Machine-learning estimates, not calculations

At the ML-estimated r2SCAN+rVV10 level, cubic Au(110)/hexagonal ZnS(10-10) (remark: this method failed a lab check: work of separation) shows a work of separation of 1.02 J/m².
According to ML-estimated r2SCAN+rVV10, Be(0001) on TiSi-ended Ti5Si3(10−11) (Mn5Si3 structure) (remark: this method has passed no lab check, and failed one on pairs that react) has a work of separation of 2.6 J/m².
According to ML-estimated r2SCAN+rVV10, monoclinic NbAs2(20-1)/monoclinic Ni3Sn4(20-1) has a work of separation of 1.98 J/m².
At the ML-estimated r2SCAN+rVV10 level, Pnnm PtGe2(101) on Pm-3m RbCaF3(110) (remark: this method failed a lab check: work of separation) shows a work of separation of 0.57 J/m².
At the ML-estimated r2SCAN+rVV10 level, R-3m MoB2(10-14) on Cmcm SnSe(010) (remark: this method failed a lab check: work of separation) shows a work of separation of 1.03 J/m².
According to ML-estimated r2SCAN+rVV10, P6/mmm ThNi2(0001) on Pm-3n Nb3Ge(100) has a work of separation of 4.8 J/m².
According to ML-estimated r2SCAN+rVV10, tetragonal Hf3Si2(110)/cubic ScAl3(110) has a work of separation of 3.43 J/m².
At the ML-estimated r2SCAN+rVV10 level, hexagonal ScB2(0001)/monoclinic Pt3Si(10-1) shows a work of separation of 4.52 J/m².